Estimated by a model fitted to DFT

We ran ML-estimated r2SCAN+rVV10 on P6_3/mmc Cr2AlC (0001) with a Fm-3m Co (110) overlayer and found that its ideal work of separation (W_sep) is 5.15 J m⁻². We ran ML-estimated r2SCAN+rVV10 on Na (110) bonded to MgB-terminated MgB2 (10−14) (remark: this method has passed no lab check, and failed one on pairs that react) and found that its separation work is 1.06 J m⁻². When P63/mmc PtSn(10-10) on I41/a CaWO4(101) is calculated with ML-estimated r2SCAN+rVV10 (remark: this method failed a lab check: work of separation), the ideal work of separation (W_sep) is 0.53 J m⁻². When Imma Zn2SnO4 (010) [spinel (110)] with a P6/mmm VB2 (10-12) overlayer is calculated with ML-estimated r2SCAN+rVV10 (remark: this method failed a lab check: work of separation), the ideal work of separation (W_sep) is 3.44 J m⁻².